Machine-learning estimates, not calculations

ruthenium diboride-structured OsB₂(110) with a Nb(110) overlayer was studied in estimated r²SCAN+rVV10 (remark: this method has passed no lab check, and failed one on pairs that react), where its work of separation equals 4.96 J/m^2.
Within estimated r²SCAN+rVV10, hexagonal VB₂(10-12) on top of hexagonal LaGa₂(10-12) is found to have a work of separation of 2.73 J/m^2.
Within estimated r²SCAN+rVV10, Ru(0001) on B-ended Mo2B(001) (CuAl2 structure) (remark: this method has passed no lab check, and failed one on pairs that react) is found to have a work of separation of 5.05 J/m^2.
Fd-3m LaRh2(100) on Fm-3m NaCl(100) was studied in estimated r²SCAN+rVV10 (remark: this method failed a lab check: work of separation), where its work of separation equals 0.61 J/m^2.
CrB-type TaB(010) on top of fcc Pd(110) was studied in estimated r²SCAN+rVV10, where its work of separation equals 5.46 J/m^2.
Within estimated r²SCAN+rVV10, cubic Ge(110) on top of hexagonal K₃Bi(10-10) is found to have a work of separation of 0.87 J/m^2.
Within estimated r²SCAN+rVV10, cubic ScB₁₂(110) on top of tetragonal Nb₅Si₃(110) is found to have a work of separation of 4.54 J/m^2.
Within estimated r²SCAN+rVV10, cubic LaRh₂(111) on top of orthorhombic LaCrO₃(110) (remark: this method failed a lab check: work of separation) is found to have a work of separation of 2.44 J/m^2.
M′-fergusonite-structured YTaO₄(−111) with a Ca(001) overlayer was studied in estimated r²SCAN+rVV10 (remark: this method failed a lab check: a work of adhesion's change between two substrates), where its work of separation equals 1.13 J/m^2.
CsCl-type NdHg(110) on top of ZrSi2-type HfGe₂(021) was studied in estimated r²SCAN+rVV10, where its work of separation equals 2 J/m^2.
hexagonal ZrB₂(0001) on top of rhombohedral PdCoO₂(01-12) was studied in estimated r²SCAN+rVV10, where its work of separation equals 4.35 J/m^2.
Within estimated r²SCAN+rVV10, rhombohedral Ba₂PCl(0001) on top of trigonal SrMg₂N₂(0001) is found to have a work of separation of 0.28 J/m^2.